Estimated by a model fitted to DFT

zinc diselenide (110) covered by ScPdSb(110) by ML-estimated r2SCAN+rVV10 => work of interfacial separation 1.94 J m⁻²
TaN-terminated tungsten carbide-type tantalum nitride (10−11)/gallium(010) interface by ML-estimated r2SCAN+rVV10 (remark: this method has passed no lab check, and failed one on pairs that react) => work of separation (WoS) 2.36 J m⁻²
rubidium selenide (110) covered by indium antimonide (110) by ML-estimated r2SCAN+rVV10 => work of interfacial separation 0.46 J m⁻²
TiIr3(111) covered by rhenium(0001) by ML-estimated r2SCAN+rVV10 => work of interfacial separation 6.37 J m⁻²
I4/mmm NbGa3(101) on Fd-3m C(110) by ML-estimated r2SCAN+rVV10 (remark: this method failed a lab check: work of separation) => work of interfacial separation 4.05 J m⁻²
Pm-3m YbIn(110) on Cmce Ga(001) by ML-estimated r2SCAN+rVV10 => work of interfacial separation 1.83 J m⁻²
HoAuSn(110) covered by zirconium nitride (100) by ML-estimated r2SCAN+rVV10 (remark: this method failed a lab check: work of separation) => work of interfacial separation 1.87 J m⁻²
Fd-3m Si(111) on P3221 CaIr2P2(0001) by ML-estimated r2SCAN+rVV10 => work of interfacial separation 2.8 J m⁻²
Mo3Te4(10-11) covered by Ti3InN(111) by ML-estimated r2SCAN+rVV10 => work of interfacial separation 1.92 J m⁻²
lanthanum oxybromide (001) covered by Nb4N5(100) by ML-estimated r2SCAN+rVV10 (remark: this method failed a lab check: work of separation) => work of interfacial separation 0.63 J m⁻²
hafnium disulfide (0001) covered by iridium monosilicide (101) by ML-estimated r2SCAN+rVV10 (remark: this method failed a lab check: work of separation) => work of interfacial separation 0.38 J m⁻²
Pm-3m ScPt3(100) on P-6m2 MoC(10-11) by ML-estimated r2SCAN+rVV10 => work of interfacial separation 4.13 J m⁻²